Values estimated by a neural network for real and hypothetical materials (not calculations):

## ZrC (P-6m2, hexagonal)
ML-DFT (PBEsol) results
ρ(300 K): 23.4 micro-ohm cm